Surrogate-model predictions

Q: What does ML-HSE06 give for a complex of N at a Ga site and interstitial O in wurtzite GaN?
A: The neutral complex dissociation energy is 2.1 eV.

Task: estimate the surrogate HSE06 result for substitutional sulfur on the oxygen sublattice beside boron substituting for hafnium in m-HfO2.
Answer: charge-neutral pair binding energy 3.03 eV

Task: estimate the estimated HSE06 result for the Pd_Si-F_i complex in silicon.
Answer: binding energy (positive if they attract) (between neutral defects) 1.34 eV

Task: estimate the surrogate HSE06 result for a complex of Be in place of one Si atom and a Mg atom occupying a Si site in α-quartz SiO2 (space group P3221).
Answer: binding energy (positive if they attract) (Fermi level at the conduction band's bottom) -2.76 eV